Surrogate-model predictions

Crystal; Theory; Remark; Work of separation [J/m²]
cubic LuMg(110)/cubic TaN(100); surrogate r2SCAN+rVV10; -; 2.87
Fm-3m HoN(100) on P63mc CdS(11-20); surrogate r2SCAN+rVV10; -; 0.78
cubic TbZn(110)/orthorhombic GdScO3(110); surrogate r2SCAN+rVV10; this method failed a lab check: work of separation; 1.54
hexagonal Ti2GaC(0001)/tetragonal CuAlS2(103); surrogate r2SCAN+rVV10; this method failed a lab check: work of separation; 3.08